Surrogate-model predictions for known or invented materials (not calculations)

| Crystal | Symmetry | Case | Functional | Remark | Transition level above valence band (+1/0) [eV] |
|---|---|---|---|---|---|
| C8H8O2 | P21/c, #14 | H-site vacancy (V(H)) | ML-DFT-HSE06 | further charges may be stable | 1.3 |
| C22H38N2O6S2 | P-1, #2 | N interstitial (N(i)) | ML-DD-RSH-CAM | further charges may be stable | 2.5 |
| KBi2O6 | P-31m, #162 | O-site vacancy (V(O)) | ML-DD-RSH-CAM | further charges may be stable | 2.7 |
| YNb2TaO9 | C2/c, #15 | H in an interstitial position (H(i)) | ML-r²SCAN with HSE06 band edges | further charges may be stable | 4.1 |
| Ag2MgSnSe2S2 | Fmm2, #42 | Sn-site vacancy (V(Sn)) | ML-r²SCAN+rVV10 with HSE06 band edges | further charges may be stable | 0.7 |
| C5H5NO5S | P212121 | interstitial O | ML-r²SCAN with HSE06 band edges | further charges may be stable | 0.9 |
| MoSe2 | R-3m, #166 | Re on the Mo site (Re(Mo)) | ML-DFT-HSE06 | further charges may be stable | 1.0 |
| CrSi2 | P6222, #180 | P on the Si site (P(Si)) | ML-DFT-HSE06 | further charges may be stable | 1.1 |
| C15H14N4O4 | P-1, #2 | H-site vacancy (V(H)) | ML-r²SCAN+rVV10 with HSE06 band edges | further charges may be stable | 0.9 |
| Mg4ZrN4 | P-1, #2 | Cu on the Mg site (Cu(Mg)) | ML-DFT-HSE06 | further charges may be stable | 0.5 |
| CdZn2Te3 | Fdd2, #43 | Te interstitial (Te(i)) | ML-DFT-HSE06 | further charges may be stable | 0.3 |
| Y2ZnO4 | Fd-3m, #227 | I on the O site (I(O)) | ML-DFT-HSE06 | further charges may be stable | 4.2 |